Predictions of a model fitted to DFT for possibly hypothetical materials:

ML-DD-RSH-CAM gives a Vac_Cr center in trigonal CrB2O4F (#145) (remark: further charges may be stable) a transition level above valence band (+1/0) of 2.02 eV.
ML-r2SCAN+rVV10 with HSE06 band edges gives ML GaSe/Re (0001) (remark: this method failed a lab check) an electron barrier of 0.74 eV.
ML-r²SCAN predicts that SrGe in contact with AlN (10-10) has an interface energy of 1.72 J/m².
ML-r²SCAN predicts that a (100)-oriented surface of monoclinic CaLaMgTaO6 (#4) has a surface energy of 1.42 J/m2.